ML-HSE gives a nitrogen dopant on an oxygen site (N_O) in PbBi₂Si₃O₉(TeO₃) (P2₁3, cubic) (remark: further charges may be stable) a charge-state transition level (0/-1) referenced to the VBM of 1.5 eV.

ML-r²SCAN gives CaAcPt(001) surface (Pnma, orthorhombic) a workfunction of 2.6 eV.